Calculated results with some random noise added

We ran approximate HSE on N on O's site next to interstitial F in monoclinic HfO2 in P21/c (remark: N_O–F_i(+3) can rearrange into a lower defect; the host may rearrange around N_O–F_i(+3); N_O–F_i can rearrange into a lower defect; F_i can rearrange into a lower defect) and found that its binding energy for ($\mathrm{N_{O}}$–$\mathrm{F_{i}}$)[+3] from $\mathrm{N_{O}}$[+4] + $\mathrm{F_{i}}$[−1] (positive = bound) is 2.21 eV.
We ran approximate HSE on an oxygen–lanthanum defect pair ($\mathrm{O_{i}}$–$\mathrm{La_{Al}}$) in α-Al$_{2}$O$_{3}$ in R$\bar{3}$c (remark: the host may rearrange around O_i(+2)) and found that its binding energy for E$_{F}$ at the VBM (positive = bound) is -0.01 eV.
We ran approximate r²SCAN on interstitial manganese ($\mathrm{Mn_{i}}$) diffusion in hexagonal BN in P6$_{3}$/mmc (hexagonal, net charge 0, unpaired electrons: 3) and found that its E$_{m}$ in the (0 0 1) plane is 0.83 eV.
When a cobalt–germanium defect pair ($\mathrm{Co_{i}}$–$\mathrm{Ge_{Si}}$) in diamond cubic Si in Fd$\bar{3}$m is calculated with approximate HSE, the binding energy for ($\mathrm{Ge_{Si}}$–$\mathrm{Co_{i}}$)[+1] from $\mathrm{Ge_{Si}}$[0] + $\mathrm{Co_{i}}$[+1] (positive = bound) is 0.32 eV.
We ran approximate HSE on a titanium–silicon defect pair ($\mathrm{Ti_{Si}}$–$\mathrm{Si_{N}}$) in β-Si$_{3}$N$_{4}$ and found that its binding energy for ($\mathrm{Si_{N}}$–$\mathrm{Ti_{Si}}$)[−2] from $\mathrm{Si_{N}}$[−1] + $\mathrm{Ti_{Si}}$[−1] (positive = bound) is -0.11 eV.
We ran approximate HSE on Sn on In's site next to interstitial H in bixbyite In2O3 in Ia-3 and found that its binding energy for E$_{F}$ at midgap (positive = bound) is -0.2 eV.
When Zr vacancy in monoclinic ZrO2 in P21/c is calculated with approximate HSE (remark: the host may rearrange around v_Zr(-1); v_Zr can rearrange into a lower defect), the (−4/−1) transition level below the conduction band is 3.33 eV.
We ran approximate HSE on a titanium–lithium defect pair ($\mathrm{Ti_{Ga}}$–$\mathrm{Li_{Ga}}$) in monoclinic Ga$_{2}$O$_{3}$ and found that its binding energy for neutral pair from neutral constituents (positive = bound) is 2.86 eV.
When Si on Al's site next to a vacancy of Al in wurtzite AlN in P63mc is calculated with approximate HSE (remark: v_Al can rearrange into a lower defect), the binding energy for ($\mathrm{Si_{Al}}$–$\mathrm{V_{Al}}$)[+1] from $\mathrm{Si_{Al}}$[+1] + $\mathrm{V_{Al}}$[0] (positive = bound) is 0.85 eV.
When migration of the $\mathrm{N_{O}}$–$\mathrm{V_{O}}$ pair in trigonal SiO$_{2}$ in P3$_{2}$21 (α-quartz, singly positive) is calculated with approximate HSE (remark: r2SCAN's barrier changed by -0.33 eV from the smaller supercell to the larger, so it may not be converged in the cell's size; In r2SCAN a form with the empty site further from the guest, or the host further rearranged, lies up to 1.1 eV below the lowest compact form; The r2SCAN search in 72 sites also met a path whose top is at only about 3.4 eV), the 3D migration energy barrier E$_{m}$ is 4.09 eV.
We ran approximate HSE on C migration by the interstitial mechanism in HfSiO4 in I41/amd (zircon-type, charge +4) and found that its energy barrier for migration along [0 0 1] is 1.63 eV.
We ran approximate HSE on a strontium–scandium defect pair ($\mathrm{Sr_{Hf}}$–$\mathrm{Sc_{Hf}}$) in monoclinic HfZrO$_{4}$ in Pc (ordered mixed crystal) and found that its (−3/−1) transition level above the valence band is 1.97 eV.
We ran approximate HSE on interstitial carbon ($\mathrm{C_{i}}$) diffusion in tetragonal TiO$_{2}$ in I4$_{1}$/amd (anatase, net charge +4) and found that its 3D migration energy barrier E$_{m}$ is 1.13 eV.
We ran approximate HSE on a hydrogen–nitrogen defect pair ($\mathrm{H_{i}}$–$\mathrm{N_{O}}$) in B1 MgO and found that its binding energy for neutral pair from neutral constituents (positive = bound) is 5.52 eV.
When a vacancy–lithium defect pair ($\mathrm{V_{N}}$–$\mathrm{Li_{Ga}}$) in wurtzite GaN in P6$_{3}$mc is calculated with approximate HSE, the binding energy for neutral pair from neutral constituents (positive = bound) is 4.38 eV.
We ran approximate HSE on interstitial H next to interstitial O in 4H-SiC in P63mc and found that its binding energy for E$_{F}$ at the CBM (positive = bound) is -0.35 eV.
We ran approximate HSE on interstitial chlorine ($\mathrm{Cl_{i}}$) diffusion in cubic Ge in Fd$\bar{3}$m (diamond-cubic, singly positive) and found that its 3D migration energy barrier E$_{m}$ is 1.52 eV.
When a silicon–oxygen defect pair ($\mathrm{Si_{Al}}$–$\mathrm{O_{As}}$) in B3 AlAs is calculated with approximate HSE, the binding energy for neutral pair from neutral constituents (positive = bound) is 2.08 eV.
We ran approximate HSE on a vacancy–vacancy defect pair ($\mathrm{V_{O}}$–$\mathrm{V_{O}}$) in alpha-quartz GeO$_{2}$ in P3$_{1}$21 (remark: v_O–v_O(+2) may not be converged) and found that its binding energy for ($\mathrm{V_{O}}$–$\mathrm{V_{O}}$)[+2] from $\mathrm{V_{O}}$[0] + $\mathrm{V_{O}}$[+2] (positive = bound) is 0.34 eV.
We ran approximate HSE on a hafnium–fluorine defect pair ($\mathrm{Hf_{Y}}$–$\mathrm{F_{O}}$) in cubic Y$_{2}$O$_{3}$ and found that its binding energy for ($\mathrm{F_{O}}$–$\mathrm{Hf_{Y}}$)[+2] from $\mathrm{F_{O}}$[+1] + $\mathrm{Hf_{Y}}$[+1] (positive = bound) is -0.44 eV.
We ran approximate HSE on a boron–boron defect pair ($\mathrm{B_{C}}$–$\mathrm{B_{C}}$) in cubic diamond (C) and found that its binding energy for neutral pair from neutral constituents (positive = bound) is 1.6 eV.
We ran approximate HSE on N on O's site next to Zr on La's site in hexagonal La2O3 in P-3m1 (remark: the host may rearrange around N_O–Zr_La(+6); N_O–Zr_La(+6) may not be converged; the host may rearrange around N_O–Zr_La(+5); N_O–Zr_La(+5) may not be converged) and found that its (+5/+6) transition level above the valence band is 0.95 eV.
When a silicon–gallium defect pair ($\mathrm{Si_{As}}$–$\mathrm{Ga_{As}}$) in cubic GaAs is calculated with approximate HSE, the (0/+1) donor level above the valence band is 0.6 eV.